Machine-learned estimates follow: all values approximate what the named method would give, and none is a calculation or measurement. Some random noise has been added.

Based on ML-predicted HSE06, the E_bind (energy released on pairing) for neutral pair from neutral constituents for the Liᵢ–Zn_La center in hexagonal La₂O₃ (P-3m1) is estimated at about 4.38 eV.
In the case of the Se-Cl pair (Se$_{\mathrm{O}}$–Cl$_{\mathrm{O}}$) in wurtzite beryllium oxide (P6$_3$mc, #186), the E$_{bind}$ for neutral defects (positive = bound) from ML-predicted HSE06 is -0.3 eV.
In the case of a vacancy of C next to Nb on Si's site in 4H-SiC (P63mc), the binding energy (positive if they attract) (between neutral defects) from ML-predicted HSE06 is 2.4 eV.
ML-predicted HSE06 | a defect pair of Sb substituting for Zn and Nb at an interstitial site in zinc-blende ZnTe | binding energy E_b (neutral defects, positive = bound) | 1.7 eV
ML-predicted HSE06 | arsenic replacing selenium neighboring the lithium interstitial in 2H-WSe2 | binding energy of the complex for neutral defects (positive means attraction) | 1.2 eV
Question: For the vacancy–Nb complex (V_Ga–Nb_Ga) in beta-gallium oxide, what is the binding energy (positive if they attract) (between neutral defects) in ML-predicted HSE06? Answer: 5.3 eV.
With exchange and correlation described by ML-predicted HSE06, the pair binding energy for neutral pair from neutral constituents (> 0 is attractive) for La on Ga's site next to interstitial Pd in wurtzite GaN (P63mc) is about 1.1 eV.
In ML-predicted HSE06, the pair binding energy for neutral defects (> 0 is attractive) associated with a nearest-neighbor Ge(Ga)–Nb(i) pair in alpha-gallium mononitride is 0.2 eV.
Our ML-predicted HSE06 estimate of the binding energy (positive if they attract) (between neutral defects) for antimony substituting for oxygen complexed with tantalum substituting for zinc in wurtzite ZnO (No. 186) is 1.39 eV.
With the ML-predicted HSE06 functional, the binding energy Eb (neutral pair from neutral constituents, positive = bound) for the tantalum–tungsten complex (Ta_i–W_i) in zinc(II) selenide works out to 2.70 eV.
Density functional theory with ML-predicted HSE06 puts the pair binding energy (neutral defects, positive means attraction) for the (B<sub>i</sub>–B<sub>i</sub>) defect complex in GaSb at about 2.5 eV.
The ML-predicted HSE06 functional places the E_b for neutral pair from neutral constituents (isolated defects minus complex) for Se on O's site next to Se on O's site in tetragonal SrTiO3 (I4/mcm) at 0.0 eV.
